Estimates from a network trained on simulations for materials that may not exist (not first-principles results).

According to ML-r2SCAN, Y2Au3Ge4Al (P-4m2) has a colour CIELAB (L*) of 79.3. According to ML-r2SCAN, Sc2PbS (R-3m) has a colour CIELAB (L*) of 77.1. At the ML-r2SCAN level, NdAgGe (P-62m) shows a colour CIELAB (L*) of 75.3. At the ML-r2SCAN level, AlZn6NiMo2Rh2 (P-6m2) shows a colour CIELAB (L*) of 78.6. According to ML-r2SCAN, Zr3ZnIn3 (C2/m) has a colour CIELAB (L*) of 74.5. According to ML-r2SCAN, Y2Ir3CuGa4 (P-4m2) has a colour CIELAB (L*) of 78.2. At the ML-r2SCAN level, MgPd2Pt9 (I41/amd) shows a colour CIELAB (L*) of 88.6. According to ML-r2SCAN, Zn3Si3Ni7W (Cm) has a colour CIELAB (L*) of 77.7. At the ML-r2SCAN level, La4Al2Si7Ag7 (P1) shows a colour CIELAB (L*) of 76.9. According to ML-r2SCAN+rVV10, NbBi2 (I4/mcm) has a colour CIELAB (L*) of 79.1. According to ML-r2SCAN, Eu4NiSi3 (Pmm2) has a colour CIELAB (L*) of 69.8. According to ML-r2SCAN, Ag2Pt3Zn (Fddd) has a colour CIELAB (L*) of 80.8. At the ML-r2SCAN level, Zn2CoPtCu2Al2 (P-4m2) shows a colour CIELAB (L*) of 79.1. At the ML-r2SCAN level, V3SbC2 (P63/mmc) shows a colour CIELAB (L*) of 77.3. According to ML-r2SCAN, InTiRhIr (F-43m) has a colour CIELAB (L*) of 75.5. According to ML-r2SCAN, Mg3CuTi3 (C2/m) has a colour CIELAB (L*) of 81.5. According to ML-r2SCAN, In4Ir5Pd (P4/mmm) has a colour CIELAB (L*) of 78.0. According to ML-r2SCAN, Hf3PtN2 (P63/mmc) has a colour CIELAB (L*) of 81.4. According to ML-r2SCAN, La6AlIn4Ag2Pd3 (Cmcm) has a colour CIELAB (L*) of 78.8. According to ML-r2SCAN+rVV10, ZnNiTe4 (C2/m) has a colour CIELAB (L*) of 85.1. According to ML-r2SCAN, Mg6RhPd (P-6m2) has a colour CIELAB (L*) of 82.4. At the ML-r2SCAN level, Y11Mg9Zn4 (Cmmm) shows a colour CIELAB (L*) of 78.9. At the ML-r2SCAN+rVV10 level, Ca2As2Te (I4/mmm) shows a colour CIELAB (L*) of 79.3. At the ML-r2SCAN level, La2PtGa10 (I4/mmm) shows a colour CIELAB (L*) of 82.1.